ML estimates (not first-principles results)

- Sr3Ir4Al4 (Immm): ML-r2SCAN meta-GGA interband contribution to ε$_{2}$ at 1.5 eV 24.4
- Y4Cr5Bi6O10 (P222): ML-r2SCAN meta-GGA interband contribution to ε$_{2}$ at 1.5 eV 6.00
- rhombohedral Sr$_{3}$Mn$_{4}$CoPd$_{2}$Rh$_{2}$ (R$\bar{3}$m, no. 166): ML-r2SCAN meta-GGA interband contribution to ε$_{2}$ at 1.5 eV 20.8
- ThPdSc2B (P4/mmm): ML-r2SCAN meta-GGA interband contribution to ε$_{2}$ at 1.5 eV 21.2
- orthorhombic Hf$_{4}$Nb$_{4}$Ru (Fmmm, no. 69): ML-r2SCAN meta-GGA interband contribution to ε$_{2}$ at 1.5 eV 28.6
- hexagonal Hf$_{2}$PtBe$_{3}$ (P6$_{3}$/mmc, no. 194): ML-r2SCAN meta-GGA interband contribution to ε$_{2}$ at 1.5 eV 27.1
- La4IrS3 (I4/mmm): ML-r2SCAN+rVV10 interband contribution to ε$_{2}$ at 1.5 eV 4.59
- orthorhombic HfZr$_{3}$Pd$_{4}$ (Cmmm, no. 65): ML-r2SCAN meta-GGA interband contribution to ε$_{2}$ at 1.5 eV 20.7
- La7Rh3 (P63mc): ML-r2SCAN meta-GGA interband contribution to ε$_{2}$ at 1.5 eV 28.3
- orthorhombic Sc$_{2}$CoSn$_{6}$ (Cmmm, no. 65): ML-r2SCAN meta-GGA interband contribution to ε$_{2}$ at 1.5 eV 28.7
- tetragonal Zr$_{7}$Co$_{8}$Ni$_{5}$Rh$_{3}$ (P4$_{2}$/mnm, no. 136): ML-r2SCAN meta-GGA interband contribution to ε$_{2}$ at 1.5 eV 34.4
- W2Ni3Si (R-3m): ML-r2SCAN meta-GGA interband contribution to ε$_{2}$ at 1.5 eV 32.4